Surrogate-model predictions

Formula, Functional, Interface separation energy [J/m²]
SrSn2As2(0001)/CuAl2(110) stack, surrogate r2SCAN+rVV10, 0.86
Au(111)/NdZn(111) stack, surrogate r2SCAN+rVV10, 2.99